Estimates, from a fitted model

ML-estimated average volume per atom [Å³ per atom]
Ag2CdSnS4 (Pna2_1, orthorhombic) is 24.3
LiCu2BAs2H2O10 is 10.50
Sr6Cu3W3N10 is 15.93
P-31c Si2Sn3P6O25 is 12.96
KHoO2 is 15.94
Ca0.85Sr0.15H2 is 12.65
Zr3Te5In3 is 27.6
LiK5NiGe2O8 is 15.95
R-3 Ni13Si10H12O34F10 is 9.87
PrFe2 (Fd-3m, cubic) is 17.62
Gd2Sn12NiS2 is 24.3
ScCdBi is 24.8
NBr3 is 29.6
K2EuSiO5 is 15.41
Ca3Ga3Sn2NbO14 is 12.81
LiSnSe2 is 22.6